Properties predicted by machine learning (not first-principles results)

Calculations on LaTi2Ga5 (Immm) with ML-r²SCAN, quasi-harmonic to first order yield an α$_V$/3 at 300 K (r2SCAN) of 13 ppm/K. Calculations on Al2Zn2In2Co3C2 (Immm) with ML-r²SCAN, quasi-harmonic to first order yield an α$_V$/3 at 300 K (r2SCAN) of 12 ppm/K. Calculations on BaBi (Fm$\bar{3}$m) with ML-r²SCAN, quasi-harmonic to first order yield an α$_V$/3 at 300 K (r2SCAN) of 17 ppm/K. With ML-r2SCAN, we obtain for ScNi$_5$ (P6/mmm) a mean linear CTE at 300 K of 11 ppm/K. Calculations on ScCoIn (Cmcm) with ML-r²SCAN, quasi-harmonic to first order yield an α$_V$/3 at 300 K (r2SCAN) of 13 ppm/K. Calculations on Ru$_2$As$_3$P (R3) with ML-r2SCAN yield a mean linear CTE at 300 K of 6 ppm/K. With ML-r²SCAN, quasi-harmonic to first order, we obtain for CaMg$_2$AgAu$_4$ (R$\bar{3}$m) an α$_V$/3 at 300 K (r2SCAN) of 19 ppm/K. With ML-r²SCAN, quasi-harmonic to first order, we obtain for Ti$_2$WCu (Fm$\bar{3}$m) an α$_V$/3 at 300 K (r2SCAN) of 8 ppm/K. Calculations on Sr$_2$GaSbO$_6$ (P2$_1$/c) with ML-r²SCAN, quasi-harmonic to first order yield an α$_V$/3 at 300 K (r2SCAN) of 9 ppm/K. Calculations on MgCoNi (Amm2) with ML-r²SCAN, quasi-harmonic to first order yield an α$_V$/3 at 300 K (r2SCAN) of 13 ppm/K. With ML-r2SCAN, we obtain for bixbyite-type Tl$_2$O$_3$ a mean linear CTE at 300 K of 9 ppm/K. With ML-r2SCAN, we obtain for Rb$_3$TlO$_2$ (P2$_1$) a mean linear CTE at 300 K of 26 ppm/K. Calculations on BaCuS$_2$O$_7$ (P$\bar{4}$3m) with ML-r2SCAN yield a mean linear CTE at 300 K of 16 ppm/K. With ML-r²SCAN, quasi-harmonic to first order, we obtain for Zr$_2$Ti$_8$Si$_5$Ge$_5$ (Pm) an α$_V$/3 at 300 K (r2SCAN) of 9 ppm/K. With ML-r2SCAN, we obtain for Hf3S4 (P63/m) a mean linear CTE at 300 K of 8 ppm/K. Calculations on Li$_2$CaCeMo$_2$O$_{10}$ (P$\bar{3}$) with ML-r2SCAN yield a mean linear CTE at 300 K of 15 ppm/K.